Estimates, from a fitted model

For each compound: ML-estimated fundamental gap [eV]; ML-estimated volume per atom [Å³/atom]; ML-estimated thermal conductivity k [W/mK]; ML-estimated bulk modulus B [GPa]; ML-estimated Young's modulus [GPa]
ScIO: 3.4, 23, 4.04, 39.8, 60
La2.25Ce12.75C8N25: 3.0, 14.9, 3.06, 113, 125
Sn0.45Ge0.55Se: 1.0, 25, 0.93, 36.9, 41.5
AlCa7S12 (aluminum calcium sulfide): 2.9, 23, 1.49, 54, 62
Tl2Mg3S4 (thallium magnesium sulfide): 2.8, 23, 1.41, 36.3, 48.3
Cs2AgBiBr5.7I0.3: 2.2, 37, 0.316, 23.0, 22.8
Cd0.53Hg0.47Se: 0.71, 28, 1.31, 52, 42.3
KMnAs3C3: 1.7, 23, 3.38, 17.0, 22.5
Na0.4Cs0.6MnAs (sodium cesium manganese arsenide): 0.9, 26, 2.85, 28.3, 45.4
Sr3S3ClO8: 5.4, 15.8, 1.57, 53, 63
Cu12B8Pb17O58: 1.7, 12.1, 3.19, 123, 97
Ni0.9Si0.1K2O2: 2.3, 19.8, 1.97, 34.6, 38.3
Na2Be3Sn2S8 (sodium beryllium tin sulfide): 2.8, 21, 1.93, 30.6, 44.2
GeSe0.01S0.99: 1.6, 21, 2.01, 36.9, 52
LiInSe0.56S1.44: 3.2, 23, 3.85, 39.5, 43.4
GaSb0.96As0.04: 0.66, 28, 16.9, 57, 82
Ba2AlBiS5: 2.3, 27, 0.60, 44.2, 57
Sr0.05Ba0.95PdI4O12 (P1): 2.0, 16.6, 1.19, 30.5, 38.3
BCl4KO12Se4: 4.3, 18.4, 1.48, 15.2, 21.8
V0.25P0.75Zn2HoO6: 3.8, 11.9, 2.11, 121, 129
Mo3Sb2O9: 1.1, 13.1, 3.80, 78, 114
AgB5O8: 4.3, 10.6, 4.49, 74, 81
Cu9C2Se6I8: 2.0, 26, 1.03, 31.9, 35.0
Rh0.98Ga0.02CuCa0.03O2: 1.9, 11.7, 9.1, 176, 120
In0.66Ga1.34O3: 3.9, 11.2, 10.5, 182, 205
Cu2NiGeS4: 1.4, 18.0, 2.87, 77, 83
Co3As3SBr3O8: 2.8, 17.8, 1.62, 29.4, 40.6
Cs2KBiBr6 (cesium potassium bismuth bromide): 2.7, 40, 0.308, 14.1, 18.4
Cd0.5Hg0.5Te (cadmium mercury telluride): 0.38, 34, 1.27, 39.4, 38.0
GaAlS2Se (Cmc2_1, No. 36): 3.1, 23, 1.78, 41.2, 60
EuV2IrO8 (europium vanadium iridium oxide): 1.8, 13.3, 3.62, 109, 121
Tl2S3: 1.7, 26, 0.74, 23.9, 26.1